Surrogate-model predictions for possibly hypothetical materials (not calculations)

According to ML-r²SCAN, cubic TaGaCa2S6 in Fm-3m, No. 225 has a vib. free energy (298 K) of -17 meV/atom.

According to ML-r²SCAN, monoclinic ordered SrGa0.5In1.5 in Cm, No. 8 has a largest principal value of ω_p of 3.15 eV.

According to ML-r²SCAN+U, MgCr4Ga2Co2O12 in I4/mmm has an effective electron mass in the c direction of 1.37 m0.

At the ML-r²SCAN+rVV10 level, Cu2Pb4W3S12 in C2/c shows a Poisson coefficient of 0.294.